| Crystal | Theory | Remark | Mass density (ρ) [g/cm³] |
|---|---|---|---|
| amorphous Zn40Si23Se37 | ML-r2SCAN+rVV10 | a learned potential made the glass | 4.39 |
| a-ZnSiLaOx (Zn:Si:La = 70:21:9) | ML-r2SCAN+rVV10 | a learned potential made the glass | 4.92 |
| a-Y-Si-O-N (cation ratio Y:Si = 53:47, N/(N+O) = 0.34) | ML-r2SCAN+rVV10 | a learned potential made the glass | 4.20 |
| amorphous Zr62Hf28La10 oxide | ML-r2SCAN+rVV10 | a learned potential made the glass | 6.68 |
| amorphous Fe–Co–B alloy (57 at.% Fe, 19 at.% Co and 24 at.% B) | ML-r²SCAN | a learned potential made the glass | 7.51 |
| amorphous yttrium bismuth oxide (Bi/(Y+Bi) = 0.46) | ML-r2SCAN+rVV10 | a learned potential made the glass | 6.83 |
| a-YTiHfSiOx (Y:Ti:Hf:Si = 36:28:26:10) | ML-r2SCAN+rVV10 | a learned potential made the glass | 5.79 |
| a-Al-Si-Hf-O-N (cation ratio Al:Si:Hf = 65:32:3, N/(N+O) = 0.6) | ML-r2SCAN+rVV10 | a learned potential made the glass | 3.34 |
| amorphous Li22Te78 | ML-r2SCAN+rVV10 | a learned potential made the glass | 5.39 |
| amorphous Fe–W–Co–Ta alloy (39 at.% Fe, 22 at.% W, 21 at.% Co and 18 at.% Ta) | ML-r²SCAN | a learned potential made the glass | 13.18 |
| amorphous Co–Ni–Nb–Mo alloy (67 at.% Co, 14 at.% Ni, 11 at.% Nb and 8 at.% Mo) | ML-r²SCAN | a learned potential made the glass | 9.09 |
| amorphous Si56La25Ca19 oxide | ML-r2SCAN+rVV10 | a learned potential made the glass | 3.72 |
| amorphous Co–Ba–Cu alloy (62 at.% Co, 24 at.% Ba and 14 at.% Cu) | ML-r²SCAN | a learned potential made the glass | 6.44 |
| a-Ge-Lu-O-N (cation ratio Ge:Lu = 68:32, N/(N+O) = 0.63) | ML-r2SCAN+rVV10 | a learned potential made the glass | 6.57 |
| a-SiTaTiOx (Si:Ta:Ti = 63:21:16) | ML-r2SCAN+rVV10 | a learned potential made the glass | 3.55 |
| a-YNbHfOx (Y:Nb:Hf = 45:35:20) | ML-r2SCAN+rVV10 | a learned potential made the glass | 5.95 |
| amorphous La74W22Al4 oxide | ML-r2SCAN+rVV10 | a learned potential made the glass | 6.38 |
| a-SnTaAlZnOx (Sn:Ta:Al:Zn = 58:16:15:11) | ML-r2SCAN+rVV10 | a learned potential made the glass | 6.45 |
| a-Si-La-O-N (cation ratio Si:La = 74:26, N/(N+O) = 0.71) | ML-r2SCAN+rVV10 | a learned potential made the glass | 4.11 |
| a-SnZrZnOx (Sn:Zr:Zn = 74:16:10) | ML-r2SCAN+rVV10 | a learned potential made the glass | 6.32 |
| a-Ge–Sb–Se (23 at.% Ge, 19 at.% Sb and 58 at.% Se) | ML-r2SCAN+rVV10 | a learned potential made the glass | 4.81 |
| amorphous Mg91Ni9 oxide | ML-r2SCAN+rVV10 | a learned potential made the glass | 3.10 |
| amorphous niobium aluminum oxide (Al/(Nb+Al) = 0.14) | ML-r2SCAN+rVV10 | a learned potential made the glass | 4.06 |
| amorphous Hf–Fe–Al alloy (74 at.% Hf, 15 at.% Fe and 11 at.% Al) | ML-r²SCAN | a learned potential made the glass | 12.58 |
| a-Al-Sc-Sr-O-N (cation ratio Al:Sc:Sr = 86:8:6, N/(N+O) = 0.08) | ML-r2SCAN+rVV10 | a learned potential made the glass | 3.28 |
| a-Ge–As–Sb–S (42 at.% Ge, 9 at.% As, 21 at.% Sb and 28 at.% S) | ML-r2SCAN+rVV10 | a learned potential made the glass | 4.66 |
| amorphous Ca–Ti–W–Si alloy (49 at.% Ca, 36 at.% Ti, 5 at.% W and 10 at.% Si) | ML-r²SCAN | a learned potential made the glass | 2.73 |
| amorphous Zn53Ag27Ga20 oxide | ML-r2SCAN+rVV10 | a learned potential made the glass | 6.05 |
| a-SiAlSrCaOx (Si:Al:Sr:Ca = 75:10:8:7) | ML-r2SCAN+rVV10 | a learned potential made the glass | 2.56 |
| a-SnGaGeOx (Sn:Ga:Ge = 53:32:15) | ML-r2SCAN+rVV10 | a learned potential made the glass | 5.94 |
| a-TaTiWOx (Ta:Ti:W = 64:21:15) | ML-r2SCAN+rVV10 | a learned potential made the glass | 6.59 |
| amorphous Nb30Te70 | ML-r2SCAN+rVV10 | a learned potential made the glass | 5.67 |